Within ML-DFT-HSE06, ZnFeO$_2$(010) (Cm) (from the bulk band edges) is found to have a VBM depth below vacuum of 5.21 eV.